Q: What does ML-r²SCAN give for monoclinic La2Fe2CP2 (C2/m, #12)?
A: The ħω_p is 1.6 eV.

Q: What does ML-r²SCAN+rVV10 give for rhombohedral magnesium silver protactinium selenide Mg4AgPa3Se8 (R-3m, #166)?
A: The formation energy is -1.3 eV atom⁻¹.